Compound, Symmetry, System, Theory, Remark, Result
"HfO₂–Al₂O₃–TiO₂ glass (70 mol% HfO₂, 11.1 mol% Al₂O₃, 18.9 mol% TiO₂)", -, -, ML-r2SCAN+rVV10, a learned potential made the glass, energy of formation -3.57 eV per atom
F₅FeTl, P6̄, -, ML-hybrid DFT (HSE06), -, estimated bandgap energy 2.27 eV
BaAl(BO3)Cl2, P-62c, "Al and B on each other's sites, charge: 0", ML-DFT (r2SCAN), -, formation energy of a pair of neighbouring anti-site defects 2.60 eV
ordered Sr₀.₅Ba₀.₅S, R3̄m, -, ML-hybrid DFT (HSE06), -, electronic part of the relative permittivity (εel) 4.25